## C$_{17}$H$_{13}$F$_{3}$O$_{2}$S (space group P$\bar{1}$)
ML-r2SCAN+rVV10 results
effective mass of electrons: 7.7 m₀

## TaCoBa$_{4}$O$_{8}$ (space group P$\bar{1}$)
ML-r2SCAN+U results
effective mass of electrons: 12.7 m₀

## Li$_{2}$CuP$_{2}$O$_{7}$ (lithium copper pyrophosphate) (space group C2/c)
ML-r2SCAN meta-GGA results
effective mass of electrons: 31 m₀

## UO$_{3}$ (uranium trioxide) (space group Pm$\bar{3}$m)
ML-r2SCAN meta-GGA results
effective mass of electrons: 10.4 m₀

## Ni$_{3}$Zn$_{2}$F$_{10}$ (space group C2/m)
ML-r2SCAN+U results
effective mass of electrons: 0.66 m₀

## C$_{12}$Na$_{15}$FO$_{3}$S (space group C2)
ML-r2SCAN+rVV10 results
effective mass of electrons: 1.10 m₀

## AlCdNaF$_{6}$ (space group P6$_{3}$22)
ML-r2SCAN+rVV10 results
effective mass of electrons: 0.60 m₀

## Zn2GaSbN4 (space group I-42m)
ML-HSE06 with spin-orbit coupling where it matters, over all directions results
effective mass of electrons: 0.147 m₀

## Sn$_{2}$MgLi$_{8}$BaO$_{12}$ (space group C2/c)
ML-r2SCAN meta-GGA results
effective mass of electrons: 2.19 m₀

## K2ZnP2O7 (space group P42/mnm)
ML-r2SCAN meta-GGA results
effective mass of electrons: 0.53 m₀

## C14H14Cl4O (space group P-1)
ML-r2SCAN+U+rVV10 results
effective mass of electrons: 6.3 m₀

## KI$_{4}$ (space group C2/m)
ML-r2SCAN+rVV10 results
effective mass of electrons: 0.89 m₀

## SmTlP$_{2}$Se$_{6}$ (space group P2$_{1}$)
ML-r2SCAN+rVV10 results
effective mass of electrons: 1.16 m₀

## AgK$_{7}$Si$_{4}$O$_{12}$ (space group Pm)
ML-r2SCAN meta-GGA results
effective mass of electrons: 0.59 m₀

## Cd3MnTe4 (space group Pmm2)
ML-r2SCAN+rVV10 results
effective mass of electrons: 0.154 m₀

## ZnSb$_{2}$ (space group P2$_{1}$/c)
ML-r2SCAN meta-GGA results
effective mass of electrons: 0.173 m₀

## UO$_{4}$ (space group I$\bar{4}$2m)
ML-r2SCAN+rVV10 results
effective mass of electrons: 19.2 m₀

## Ta$_{2}$Ag$_{2}$Te$_{9}$PbAu$_{4}$ (space group R3)
ML-r2SCAN+rVV10 results
effective mass of electrons: 0.91 m₀

## SrAg$_{2}$GeS$_{4}$ (space group Pc)
ML-r2SCAN, without spin-orbit coupling, over all directions results
effective mass of electrons: 0.275 m₀

## BaAg2ZrS4 (space group Amm2)
ML-r2SCAN meta-GGA results
effective mass of electrons: 0.76 m₀

## Rb$_{4}$BrClF$_{2}$ (space group C2)
ML-r2SCAN+rVV10 results
effective mass of electrons: 0.47 m₀

## Co7Sb2O12 (space group P42/mmc)
ML-r2SCAN+U results
effective mass of electrons: 0.39 m₀

## Ga$_{2}$TeF$_{4}$ (space group C2/c)
ML-r2SCAN+rVV10 results
effective mass of electrons: 0.40 m₀

## C$_{11}$H$_{15}$N$_{5}$OCa$_{2}$ (space group P$\bar{1}$)
ML-r2SCAN+rVV10 results
effective mass of electrons: 4.7 m₀